Estimates, from a fitted model

For each compound: ML-estimated band gap [eV]; ML-estimated atomic volume [Å³]
In0.635Ag0.665Sn0.216Ge0.144S2 is 2.07 23.5
MgSeF4·H2F is 4.96 12.49
ZnAg2Sn0.25Ge0.75Se4 is 1.52 24.8
Zn0.99Cu0.01O is 3.25 12.01
Li2Ba3(SeO3)4 is 4.88 16.65
Tl3ZrS3.4Se0.6 is 1.55 26.4
HgAgSCl2 is 2.53 24.2
Ba2CdCuO4 is 1.58 16.87